La2K2SiS7 (space group I4_1/a), at 300 K by ML-r²SCAN → median lifetime (heat carriers) 8 ps
ordered AlP0.25As0.75 (space group P-43m) by ML-r²SCAN+rVV10 shifted to the HSE06 gap → predicted onset above band gap 0.92 eV
Ir4La2Ge3As (space group R3) by ML-r²SCAN → permittivity at 633 nm (ε2) 16
Ti2ZrC2 (space group R-3m) by ML-r²SCAN → absorption of a small sphere in water (400 to 700 nm) 14 μm²/μm³
PdMn6GdGe5 (space group P-6m2) by ML-r²SCAN → mean sound speed 3.3 km/s
GaSiTe (space group R-3m) by ML-r²SCAN+rVV10 → isochoric specific heat at 298 K 0.30 J/(g K)
Ti4Mn (space group I4/m) by ML-r²SCAN → reflectance (550 nm) 55 %
Ca2SrO3 (space group P-3m1), F substituting for O (F_{O}), in the growth that favours it most by ML-r²SCAN with HSE06 band edges (remark: further charges may be stable) → formation energy with Fermi level at valence band top (charge 0) 1.5 eV
Co3Al3Mn4Sb7 (space group Pmmm) by ML-r²SCAN → bulk over shear modulus 1.5
Sr2Sc2B4O11 (space group C2/c) by ML-r²SCAN → vibrational free energy (200 K) 87 meV/atom
VNbBaO6 (space group P4mm) by ML-r²SCAN → largest atomic moment 0.7 μB
CrCsF4 (space group P2/c) by ML-r²SCAN+U → vibrational free energy (100 K) 45 meV/atom
Ba6Si23 (space group Cmme), (112) surface by ML-r²SCAN → tensile surface stress averaged over directions 0.6 N/m
Al2In3Ir9Ac3 (space group P-62m) by ML-r²SCAN → states at Fermi level 0.54 per eV per atom
Rh9Ag5Mn3Sr7 (space group P3m1) by ML-r²SCAN → transverse sound speed 2.0 km/s
ScAgBaS3 (space group P2_1/m), at 300 K by ML-r²SCAN+rVV10 → heat capacity weighted anharmonic linewidth percent of frequency 4.3